Estimated by a model fitted to DFT

We ran estimated HSE06 on the Bi_Si-Mn_i pair in silicon (remark: shallow levels aren't counted) and found that its +1/0 charge-state transition energy above the VBM is 0.83 eV.

When interstitially diffusing Ta, q = +1 in monoclinic ZrO2 is calculated with ML-r2SCAN, the energy barrier for diffusion (excluding formation) is 2.72 eV.

When the Sn_Hf-Fe_i pair in HfO2 in Pca21 is calculated with ML-estimated HSE06, the binding energy for Sn_Hf(0) + Fe_i(+3) → Sn_Hf–Fe_i(+3) is 0.22 eV.

When the 1NN complex of N at an interstitial site with Lu on the Ce sublattice in ceria (CeO2) in Fm-3m is calculated with ML-estimated HSE06, the binding energy of the neutral pair is 2.15 eV.

We ran surrogate HSE06 on substitutional Be on the Al sublattice next to a Hf atom occupying an Al site in alpha-Al2O3 (remark: shallow levels aren't counted) and found that its location of ε(+2/+1) above the valence band edge is 0.47 eV.

When the Sn-on-Si substitution immediately neighbouring K occupying one Si site in α-quartz SiO2 is calculated with ML-estimated HSE06 (remark: shallow levels aren't counted), the (-2/-3) level measured from the valence band maximum is 4.02 eV.

We ran surrogate HSE06 on the Bi_C-Co_i complex in 3C-SiC in F-43m (remark: shallow levels aren't counted) and found that its +3/+2 level below the conduction band minimum is 2.08 eV.

When interstitial H atoms in charge state -1 in bixbyite In2O3 is calculated with ML-predicted r2SCAN, the migration enthalpy is 1.41 eV.

We ran ML-estimated HSE06 on Mo on the Ga site next to Mo on the Ga site in β-Ga2O3 (remark: shallow levels aren't counted) and found that its transition level above valence band (+3/+2) is 1.71 eV.

When a complex of In substituting for Ga and La occupying one Ga site at nearest-neighbour separation in zinc-blende GaP in F-43m is calculated with estimated HSE06, the pair binding energy for a Fermi level at the conduction band's bottom is -0.03 eV.

We ran ML-estimated HSE06 on the Ag_Al-V_Al complex in wurtzite AlN in P63mc and found that its binding energy (positive if they attract) (Ag_Al(-2) + v_Al(-1) → Ag_Al–v_Al(-3)) is -0.35 eV.

When a complex of cadmium on the hafnium site and substitutional tungsten on the zirconium sublattice in HfZrO4 in Pc (an ordered alloy) is calculated with ML-estimated HSE06 (remark: shallow levels aren't counted), the 0/-1 thermodynamic level (from VBM) is 3.52 eV.